1. glassy (In2O3)0.37(GeO2)0.507(SnO2)0.123: ML-r2SCAN (remark: a learned potential made the glass) static relative permittivity 13.1
2. Rh(111) coating on In2O3(01−12) (corundum structure): ML-r²SCAN+rVV10 with HSE06 band edges Schottky barrier to the conduction band 0.12 eV